These calculated values have been blurred a little, so none is exact

## monoclinic HfO2, C_O–Si_Hf pair
approximate HSE06 results
pairing energy for (C_O-Si_Hf)′′ from C_O′′ + Si_Hf^× (positive if bound): 1.15 eV